KTl3Cd3Br9 (C2/c) by ML-DFT (r2SCAN) → mean sound speed 1.4 km/s
Pd5TaAs (P4/mmm, no. 123) by ML-DFT (r2SCAN) → mean sound speed 2.2 km/s
Ga2Fe3Ti (P4/mmm, no. 123) by ML-DFT (r2SCAN) → mean sound speed 3.2 km/s
Cu3Zr4As8 (P-42m, no. 111) by ML-DFT (r2SCAN) → mean sound speed 3.2 km/s